Values estimated by a neural network for possibly hypothetical materials (not simulated directly).

Crystal; Symmetry; System; Method; Remark; Donor level (0/+1) above E_v [eV]
BaSi2S5; R-3c; Ba_Si center; ML-DD-RSH-CAM; further charges may be stable; 1.3
AlScNa2Se4; Cc; F_Se center; ML-r2SCAN with HSE06 band edges; further charges may be stable; 2.3
Y2Si2O7; C2/m; O_i center; ML-HSE06; further charges may be stable; 1.1
TiBaN2; P4/nmm; In_Ba center; ML-r2SCAN with HSE06 band edges; further charges may be stable; 1.4
Li8N2Te; I41md; F_Te center; ML-DD-RSH-CAM; further charges may be stable; 2.0
Ta2CaK2O7; I4/mmm; v_Ca center; ML-r2SCAN with HSE06 band edges; further charges may be stable; 0.8
AlScMgSe4; P4122; v_Se center; ML-r2SCAN+rVV10 with HSE06 band edges; further charges may be stable; 1.6
ZnKPO4; P21/c; O_i center; ML-r2SCAN with HSE06 band edges; further charges may be stable; 1.0
CsGaSe3; P21/c; interstitial Se; ML-r2SCAN+rVV10 with HSE06 band edges; further charges may be stable; 0.3
WBaO4-II; -; Fr_Ba center; ML-r2SCAN with HSE06 band edges; further charges may be stable; 1.1
C18H12O4S4; P-1; Cl_S center; ML-r2SCAN with HSE06 band edges; further charges may be stable; 0.8
MoGa6O12; R-3; v_Ga center; ML-HSE06; further charges may be stable; 1.8
Bi7Ta3O18; P1; N on O's site; ML-r2SCAN with HSE06 band edges; further charges may be stable; 0.7
GaNbTaNa2N5; P-1; v_Na center; ML-DD-RSH-CAM; further charges may be stable; 0.2
AcF3; P63/m; Li_i center; ML-r2SCAN+rVV10 with HSE06 band edges; further charges may be stable; 8.2
AgBaTeF; P4/nmm; v_F center; ML-DD-RSH-CAM; further charges may be stable; 2.0
CuP2Se; Pbca; Sn_Se center; ML-HSE06; further charges may be stable; 0.3
Pb2OBrF; Cmme; Cl on F's site; ML-HSE06; further charges may be stable; 0.5
Th3Sn2Se8; C2/m; Se vacancy; ML-DD-RSH-CAM; further charges may be stable; 1.6
ZnGeAs2; I-42d; As_i center; ML-HSE06; further charges may be stable; 0.6
VInO4; C2/m; interstitial O; ML-HSE06; further charges may be stable; 1.7
CuRhO2; R-3m; F on O's site; ML-HSE06; further charges may be stable; 1.5
In2BeK3Te5; C2/c; Ni_Te center; ML-HSE06; further charges may be stable; 0.4
SnCd2Se4; I-4; Ge_Sn center; ML-r2SCAN+rVV10 with HSE06 band edges; further charges may be stable; 0.0